Machine-learning estimates for known or invented materials (not simulated directly):

Task: estimate the ML-r2SCAN+rVV10 result for BaLaTe4 (space group C2/m, #12).
Answer: estimated band gap 0.00 eV

Task: estimate the ML-r²SCAN result for V_Ag^0 in ScAg (space group Pm-3m, #221) (under silver-rich conditions).
Answer: formation energy E_f 1.39 eV

Q: What does an ML model of a learned potential give for amorphous Sr57As38Ta5 oxide?
A: The density ρ is 4.47 g/cm³.

Task: estimate the ML-r²SCAN result for As41Sb19Te27Se13 glass (remark: a learned potential made the glass).
Answer: static k value 27.4

Q: What does ML-r²SCAN give for TiRuMg2 (space group P4/mmm, #123)?
A: The elastic shear modulus is 51 GPa.

Q: What does ML-r2SCAN+rVV10 with HSE06 band edges give for Cd(0001) on LaInO3(001) (orthorhombic perovskite structure)?
A: The electron barrier height is 1.46 eV.

Q: What does ML-GGA-PBEsol give for Ca2Au3Sn (space group Pm)?
A: The resistivity ρ at 300 K is 30.3 μΩ-cm.

Task: estimate the ML-HSE result for 61.3SiO2–15.6Y2O3–23.1TiO2 glass (mol%) (remark: a learned potential made the glass).
Answer: estimated E_g (with band tails) 4.67 eV

Q: What does ML-r2SCAN+U give for AlWO2Cl4 (space group C2/m)?
A: The m_e* is 3.8 mₑ.

Q: What does ML-r²SCAN give for largely disordered Lu on amorphous HfO2 with 7 O/nm² between them (remark: a learned potential made the glass)?
A: The unrelaxed interfacial separation energy per unit area is 4.39 J/m².

Q: What does ML-r²SCAN give for ordered Sc2Se0.5S2.5 (space group C2/m, #12)?
A: The hole effective mass m_p* is 0.85 mₑ.

Q: What does ML-r2SCAN+rVV10 give for BL LuHBr (remark: this method failed a lab check)?
A: The energy per unit area required to separate the layers is 0.233 J/m².

Q: What does ML-r2SCAN+U give for CrInO3 (space group R-3c)?
A: The incompressibility is 209 GPa.

Task: estimate the ML-r²SCAN result for B2AlP3 (space group Cc).
Answer: enthalpy of formation -0.42 eV per atom

Task: estimate the ML-r²SCAN result for Ti2BC (space group Cmcm, #63).
Answer: enthalpy of formation -0.94 eV per atom

Task: estimate the ML-HSE06 + spin-orbit coupling result for the Cd0.6875Zn0.3125Se/Mg0.6875Cd0.3125Se interface, strained to InP (001) (remark: this method failed a lab check).
Answer: E_c(Cd0.3125Mg0.6875Se) - E_c(Zn0.3125Cd0.6875Se) 0.62 eV

Task: estimate the ML-r2SCAN with HSE06 band edges result for Nb_W in Al7IrW12Se6O42 (space group P1, #1) (in the growth limit that most favours this defect) (remark: further charges may be stable).
Answer: E_form (E_F at midgap) 0.79 eV

Task: estimate the ML-r²SCAN result for V_S^0 in Y4Cu2S (space group C2/m, #12) (under sulfur-rich conditions).
Answer: formation energy E_f 4.95 eV

Q: What does ML-r²SCAN give for Nb3PtC (space group Cmcm, #63)?
A: The unscreened plasma frequency is 3.26 eV.

Q: What does ML-r2SCAN+rVV10 give for a film of hexagonal zirconium(0001) on rhombohedral RbNdO2(0001) (remark: this method failed a lab check)?
A: The work per unit area to separate the interface into two free surfaces is 0.29 J/m².

Task: estimate the ML-GGA-PBEsol result for VSi10Mo3W (space group P3m1).
Answer: estimated band gap 0.00 eV

Task: estimate the ML-HSE result for amorphous Si44Al39Y17 oxide (remark: a learned potential made the glass).
Answer: estimated E_g (with band tails) 5.69 eV

Task: estimate the ML-r2SCAN+rVV10 with HSE06 band edges result for N_Te in TeSiO3 (space group R-3, #148) (in the growth limit that most favours this defect) (remark: further charges may be stable).
Answer: E_form (E_F at midgap) 3.48 eV

Q: What does ML-r²SCAN give for WTa11N6 (space group Cm, #8)?
A: The incompressibility is 308 GPa.